SrPtZn₂In (P6₃/mmc) | ML-DFT-r2SCAN | reflectance (λ = 633 nm) 66.4 %
Ta₅GaSb₂ (C2) | ML-DFT-r2SCAN | reflectance (λ = 633 nm) 53.2 %
SrAg₂Si₂ (I4/mmm) | ML-DFT-r2SCAN | reflectance (λ = 633 nm) 37.9 %
YNiRuB₂ (I4̄m2) | ML-DFT-r2SCAN | reflectance (λ = 633 nm) 51.3 %
Sc₂PdPt₂Ag (Ibam) | ML-DFT-r2SCAN | reflectance (λ = 633 nm) 54.5 %
Nb2Pt5 (P4/mbm) | ML-DFT-r2SCAN | reflectance (λ = 633 nm) 56.3 %
Ba₂Au₆GaSi (C2/m) | ML-DFT-r2SCAN | reflectance (λ = 633 nm) 59.6 %
MgAu₄Zn₂Ge (R3̄m) | ML-DFT-r2SCAN | reflectance (λ = 633 nm) 77.0 %
NiPd₆Pt₂ (C2/m) | ML-DFT-r2SCAN | reflectance (λ = 633 nm) 73.9 %
WRh₃ (P6₃/mmc) | ML-DFT-r2SCAN | reflectance (λ = 633 nm) 61.6 %
SrIrZnGa₂ (Cm) | ML-DFT-r2SCAN | reflectance (λ = 633 nm) 56.3 %
La₂Pt₈As (Amm2) | ML-DFT-r2SCAN | reflectance (λ = 633 nm) 60.6 %